Learned estimates of DFT results for materials that may not exist (not simulated directly).

ML-r²SCAN+rVV10 predicts that KBaTaS₄ (P2₁/m) has a mean lattice thermal conductivity with one isotope of each element at 300 K by the Boltzmann equation in r2SCAN of 0.51 W/(m K). ML-r²SCAN predicts that KCaWReO₈ (I4̄) (300 K) has an isotopically pure lattice thermal conductivity of 1.06 W/(m K). ML-r²SCAN+rVV10 predicts that Gd2Zn9Se8Cl7 (P212121) has a mean lattice thermal conductivity with one isotope of each element at 300 K by the Boltzmann equation in r2SCAN of 1.04 W/(m K). ML-r²SCAN gives Sn₂TeSe (Pmc2₁) (300 K) an isotopically pure lattice thermal conductivity of 1.05 W/(m K). ML-r²SCAN gives CsRuClO6 (P31c) (temperature: 300) a mean lattice thermal conductivity with one isotope of each element at 300 K by the Boltzmann equation in r2SCAN of 0.94 W/(m K). ML-r²SCAN+rVV10 gives NaHfTlS₃ (C2/m) a mean lattice thermal conductivity with one isotope of each element at 300 K by the Boltzmann equation in r2SCAN of 1.09 W/(m K). ML-r²SCAN+U gives GdMoO4Br (P-1) (at 300 K) an isotopically pure lattice thermal conductivity of 1.13 W/(m K). ML-r²SCAN predicts that Ca₂CuO₂Cl (P3) (300 K) has an isotopically pure lattice thermal conductivity of 3.18 W/(m K). ML-r²SCAN+rVV10 gives cesium tetrachloroaurate(III) (C2/c) (300 K) an isotopically pure lattice thermal conductivity of 0.44 W/(m K). ML-r²SCAN gives BeSiAs₂ (I4̄2d) (temperature: 300) a mean lattice thermal conductivity with one isotope of each element at 300 K by the Boltzmann equation in r2SCAN of 133 W/(m K). ML-r²SCAN predicts that Ag₂HgSiS₄ (Pmn2₁) (temperature: 300) has a mean lattice thermal conductivity with one isotope of each element at 300 K by the Boltzmann equation in r2SCAN of 0.41 W/(m K). ML-r²SCAN predicts that SrLaAgTe₃ (Cmcm) has a mean lattice thermal conductivity with one isotope of each element at 300 K by the Boltzmann equation in r2SCAN of 0.91 W/(m K). ML-r²SCAN gives ErCuO2 (P63/mmc) (at 300 K) an isotopically pure lattice thermal conductivity of 21.3 W/(m K). ML-r²SCAN+rVV10 gives Ca2SeS (R-3m) (at 300 K) an isotopically pure lattice thermal conductivity of 11.0 W/(m K). ML-r²SCAN+U gives Bi₂CoSiO₆ (P2₁/c) (300 K) an isotopically pure lattice thermal conductivity of 1.91 W/(m K). ML-r²SCAN+rVV10 gives Sm3AlS6 (Cmc21) (at 300 K) an isotopically pure lattice thermal conductivity of 3.5 W/(m K). ML-r²SCAN predicts that Fr₃Ba₃B₆H₁₂Se₄Br₇ (P1) (300 K) has an isotopically pure lattice thermal conductivity of 0.40 W/(m K). ML-r²SCAN+U predicts that Ba₄Ca₄Sc₂TiFe₂O₁₅ (Cmc2₁) (300 K) has an isotopically pure lattice thermal conductivity of 2.23 W/(m K). ML-r²SCAN+rVV10 predicts that SrYS₃ (Pnma) (300 K) has an isotopically pure lattice thermal conductivity of 1.66 W/(m K). ML-r²SCAN predicts that Ca₂Ba(CO₃)₃ (Cc) (temperature: 300) has a mean lattice thermal conductivity with one isotope of each element at 300 K by the Boltzmann equation in r2SCAN of 0.89 W/(m K). ML-r²SCAN+U gives spinel zinc cobaltite (300 K) an isotopically pure lattice thermal conductivity of 62 W/(m K). ML-r²SCAN+rVV10 predicts that Ac₂MgHfTe₆ (P2₁/c) (temperature: 300) has a mean lattice thermal conductivity with one isotope of each element at 300 K by the Boltzmann equation in r2SCAN of 0.91 W/(m K). ML-r²SCAN gives Ni31CaO32 (Pm-3m) (temperature: 300) a mean lattice thermal conductivity with one isotope of each element at 300 K by the Boltzmann equation in r2SCAN of 29.0 W/(m K). ML-r²SCAN+rVV10 gives Sn2Cd2Te3Se (Cm) (temperature: 300) a mean lattice thermal conductivity with one isotope of each element at 300 K by the Boltzmann equation in r2SCAN of 1.10 W/(m K).